formula	symmetry	system	functional	remark	result
orthorhombic Ba3Ti2O7	#42	F_O center, in the growth that favours it most	ML-r2SCAN with HSE06 band edges	further charges may be stable	formation energy with Fermi level in mid gap -1.7 eV
orthorhombic Sr2Cu3Zn (011)	#69	-	ML-DFT-r2SCAN	-	work function 2.8 eV
a-Hf0.9Al0.1O1.95 on InAs	-	-	ML-r2SCAN with hybrid band edges	a learned potential made the glass; this method failed a lab check	electron barrier 3.5 eV
orthorhombic CZTS (Cu2ZnSnS4)	#31	Sc_Sn center, in the growth that favours it most	ML-r2SCAN with HSE06 band edges	further charges may be stable	formation energy with Fermi level in mid gap 1.0 eV
orthorhombic lithium tetraselenophosphate (Li3PSe4)	#31	(110) surface, from the bulk band edges	ML-DFT-HSE06	-	ionization potential 6.1 eV
orthorhombic platinum digermanide (PtGe2)	#64	-	ML-DFT-PBEsol	-	resistivity at 300 K 26 μΩ cm
orthorhombic BaLu2Te4	#62	-	ML-DD-r2SCANH with spin-orbit coupling	-	predicted band gap 1.5 eV
KHS2O7	P21/c	neutral K vacancy, K-rich	ML-DFT-r2SCAN	-	formation energy 6.9 eV